Compound, Functional, Remark, Work of separation [J/m²]
LaOBr(001) with a TiN(001) overlayer, ML-r2SCAN+rVV10, this method failed a lab check, 0.3
C-terminated MoC(0001) with a Li(110) overlayer, ML-r2SCAN+rVV10, this method failed a lab check, 4.1
V-terminated SrVO3(001) with a Hf(0001) overlayer, ML-r2SCAN+rVV10, this method failed a lab check, 4.2
C54-structured TiSi2(010) with a Ca(111) overlayer, ML-r2SCAN+rVV10, this method failed a lab check, 2.0
Ta-terminated Ta2N(10−11) with a Pt(111) overlayer, ML-r2SCAN+rVV10, this method failed a lab check, 5.7
CaWO4(112) with a Pd(001) overlayer, ML-r2SCAN+rVV10, this method failed a lab check, 0.8
Ti2N(101) with a Zn(0001) overlayer, ML-r2SCAN+rVV10, this method failed a lab check, 2.6
Mo(110) on CaWO4(001) (scheelite structure), ML-r2SCAN+rVV10, this method failed a lab check, 1.5